Machine-learning estimates, not calculations

tetragonal TmOI(001) covered by scheelite CaWO4(112) was studied in surrogate r2SCAN+rVV10, where its interface separation energy equals 0.24 J/m^2.
TaN(10-10) [P-6m2] covered by tetragonal Sn(100) was studied in surrogate r2SCAN+rVV10, where its interface separation energy equals 1.03 J/m^2.
pyrite-type PtAs2(110) covered by cubic BaZrO3(110) was studied in surrogate r2SCAN+rVV10, where its interface separation energy equals 1.28 J/m^2.
Within surrogate r2SCAN+rVV10, Pnma Ru2Si(001) on Fm-3m HfN(100) is found to have an interface separation energy of 3.41 J/m^2.
orthorhombic PdSi(011) covered by tetragonal ZrS(001) was studied in surrogate r2SCAN+rVV10, where its interface separation energy equals 1.07 J/m^2.
CsCl-type NdCd(100) covered by body-centered tetragonal In(001) was studied in surrogate r2SCAN+rVV10, where its interface separation energy equals 2 J/m^2.
C2/c ZnSiO3(100) on Ibam SiS2(100) was studied in surrogate r2SCAN+rVV10, where its interface separation energy equals 0.29 J/m^2.
cubic TiCoSb(110) covered by NaCl-type ThGe(100) was studied in surrogate r2SCAN+rVV10 (remark: this method failed a lab check: work of separation), where its interface separation energy equals 2.23 J/m^2.